Task: estimate the ML-r2SCAN+rVV10 with HSE06 band edges result for Ir(111)/ML MoSSe (S side down) (remark: this method failed a lab check).
Answer: E_c − E_F at the interface 0.71 eV

Task: estimate the ML-r2SCAN+rVV10 result for Ca2MgSnCl8 (space group P2/m).
Answer: effective hole mass 1.50 m0

Q: What does ML-r2SCAN meta-GGA give for a Hf₃Ba electrode on a-HfSiO₄ (remark: a learned potential made the glass)?
A: The W_sep (unrelaxed) is 2.18 J m-2.

Q: What does ML-r2SCAN meta-GGA give for AlSnTa₂ (space group Cmcm)?
A: The E_form is -0.12 eV/atom.

Task: estimate the ML-r2SCAN with HSE06 band edges result for Hf on Ge's site in Ge(SeO3)2 (space group P21/c) (remark: further charges may be stable).
Answer: acceptor ionization energy (0/-1) 5.12 eV

Q: What does ML-r2SCAN meta-GGA give for ZnPtScSr₂ (space group Imm2)?
A: The ω_p is 3.13 eV.

Task: estimate the ML-r2SCAN meta-GGA result for amorphous Si83Co17 oxide (remark: a learned potential made the glass).
Answer: static relative permittivity 4.40

Task: estimate the ML-r2SCAN meta-GGA result for In₂Ra₃O₅N₂ (space group Pc).
Answer: electron band mass 0.51 m0

Task: estimate the ML-r2SCAN meta-GGA result for a dilute Pd solute in Hf (space group P63/mmc).
Answer: enthalpy of dissolution of the solute from its elemental form -0.31 eV

Task: estimate the ML-r2SCAN meta-GGA result for Al₇ZnAs₈ (space group F-43m).
Answer: predicted band-gap energy 0.00 eV

Q: What does ML-r2SCAN meta-GGA give for Mg₀.₃₂Nb₀.₂₉Te₀.₃₉ glass (remark: a learned potential made the glass)?
A: The static relative permittivity is 18.2.

Q: What does ML-r2SCAN meta-GGA give for CuYSnS3 (space group P-1)?
A: The E_form is -1.20 eV/atom.

Task: estimate the ML-r2SCAN+rVV10 result for amorphous Ge38Ca16Te37Se9 (remark: a learned potential made the glass).
Answer: density (d) 4.98 g/cm3

Q: What does ML-r2SCAN+rVV10 with HSE06 band edges give for TiTe₂/ML BiOBr (remark: this method failed a lab check)?
A: The E_c − E_F at the interface is 0.13 eV.

Q: What does ML-r2SCAN+rVV10 with HSE06 band edges give for S vacancy in TbCrMo5S8 (space group P1) (in the growth that favours it most) (remark: further charges may be stable)?
A: The energy of defect formation with the Fermi level at the gap centre is 1.99 eV.

Q: What does ML-r2SCAN+rVV10 give for In₀.₈₁Ba₀.₁₉O₁.₄₁ glass (remark: a learned potential made the glass)?
A: The density (d) is 6.49 g/cm3.